Estimated by a model fitted to DFT

ML-predicted r²SCAN+rVV10 run on Fm-3m NbN(100) on Pnma TlF3(010) (remark: this method failed a lab check: work of separation) finished: separation work = 4.17 J/m^2
ML-predicted r²SCAN+rVV10 run on film of NdHg(111) on BP(111)A (remark: this method failed a lab check: work of separation) finished: separation work = 2.6 J/m^2